Machine-learning estimates, not calculations

formula; space group; case; method; remark; result
anatase TiO2; -; tellurium–scandium defect pair (Te_O–Sc_Ti); ML-estimated DFT-HSE06; -; complex binding energy (positive = bound) for EF = Ev + Eg/2 0.46 eV
monoclinic HfO2; P21/c; nitrogen–cobalt defect pair (N_i–Co_i); ML-DFT-HSE06; -; complex binding energy (positive = bound) for neutral pair from neutral constituents 2.46 eV
sapphire (Al2O3); -; zinc–tantalum defect pair (Zn_Al–Ta_Al); estimated DFT-HSE06; shallow levels aren't counted; (1+/0) defect level above the top of the valence band 5.18 eV
beta-Ga2O3; -; iron–sulfur defect pair (Fe_i–S_O); ML-predicted DFT-HSE06; shallow levels aren't counted; (4+/2+) defect level above the top of the valence band 1.12 eV
CuAu-I ordered In0.5Ga0.5As; -; carbon–silicon defect pair (C_i–Si_Ga), alloy in an ordered configuration; ML-DFT-HSE06; -; complex binding energy (positive = bound) for p-type limit, EF = Ev -0.05 eV
Ni; -; diffusion of the As_Ni-Va_Ni complex; ML-estimated DFT-r2SCAN; -; migration barrier 1.25 eV
rutile SnO2; -; cobalt–lithium defect pair (Co_i–Li_Sn); surrogate DFT-HSE06; -; complex binding energy (positive = bound) for (Li_Sn–Co_i)^{2+} from Li_Sn^{0} + Co_i^{2+} 3.01 eV
sinoite (Si2N2O); -; beryllium–carbon defect pair (Be_i–C_Si); ML-predicted DFT-HSE06; shallow levels aren't counted; (2+/1+) defect level above the top of the valence band 2.87 eV
cubic Y2O3; Ia-3; copper–carbon defect pair (Cu_i–C_O); ML-predicted DFT-HSE06; -; complex binding energy (positive = bound) for n-type limit, EF = Ec 0.48 eV
zinc-blende ZnS; F-43m; Sr on Zn's site next to Zr on Zn's site; ML-estimated DFT-HSE06; -; complex binding energy (positive = bound) for (Sr_Zn–Zr_Zn)^{2+} from Sr_Zn^{0} + Zr_Zn^{2+} 0.15 eV
4H-SiC; -; carbon–bromine defect pair (C_Si–Br_Si); surrogate DFT-HSE06; shallow levels aren't counted; (3+/2+) defect level above the top of the valence band 0.65 eV
ZnTe; -; hydrogen–iron defect pair (H_i–Fe_i); estimated DFT-HSE06; -; complex binding energy (positive = bound) for n-type limit, EF = Ec 0.32 eV
zinc-blende Si0.5Ge0.5; -; phosphorus–oxygen defect pair (P_Si–O_Ge), alloy in an ordered configuration; ML-predicted DFT-HSE06; shallow levels aren't counted; (1+/0) defect level above the top of the valence band 0.77 eV
diamond cubic Si; Fd-3m; interstitial H next to interstitial vanadium (V, which isn't a vacancy); ML-estimated DFT-HSE06; -; complex binding energy (positive = bound) for p-type limit, EF = Ev 0.48 eV
BN; F-43m; iron–oxygen defect pair (Fe_i–O_N); ML-estimated DFT-HSE06; -; complex binding energy (positive = bound) for (O_N–Fe_i)^{0} from O_N^{0} + Fe_i^{0} 1.79 eV
quartz (SiO2); P3221; hydrogen–vacancy defect pair (H_i–Va_Si); ML-predicted DFT-HSE06; -; complex binding energy (positive = bound) for (Va_Si–H_i)^{1-} from Va_Si^{2-} + H_i^{1+} 4.68 eV
ordered Hf0.5Zr0.5O2; Pc; magnesium–cadmium defect pair (Mg_Zr–Cd_Zr), alloy in an ordered configuration; ML-DFT-HSE06; shallow levels aren't counted; (2−/4−) defect level below the bottom of the conduction band 3.81 eV
beta-Si3N4; -; tin–nitrogen defect pair (Sn_Si–N_Si); ML-estimated DFT-HSE06; shallow levels aren't counted; (1+/0) defect level above the top of the valence band 1.33 eV
InP; -; interstitial manganese diffusion, q=+1; ML-predicted DFT-r2SCAN; -; migration barrier 0.91 eV
α-quartz GeO2; P3121; titanium–iron defect pair (Ti_Ge–Fe_Ge); ML-DFT-HSE06; -; complex binding energy (positive = bound) for (Fe_Ge–Ti_Ge)^{1-} from Fe_Ge^{1-} + Ti_Ge^{0} 0.12 eV
molybdenite (MoS2); P63/mmc; sodium–silicon defect pair (Na_i–Si_Mo); estimated DFT-HSE06; shallow levels aren't counted; acceptor ionization energy (0/1−) 0.28 eV
bixbyite In2O3; Ia-3; lithium–nitrogen defect pair (Li_i–N_O); ML-predicted DFT-HSE06; shallow levels aren't counted; (4+/3+) defect level below the bottom of the conduction band 1.73 eV
rhombohedral LaAlO3; -; cobalt–vacancy defect pair (Co_i–Va_Al); ML-estimated DFT-HSE06; shallow levels aren't counted; (2−/3−) defect level above the top of the valence band 4.93 eV
AlN; -; vacancy–tin defect pair (Va_Al–Sn_Al); ML-DFT-HSE06; shallow levels aren't counted; (1+/0) defect level above the top of the valence band 1.35 eV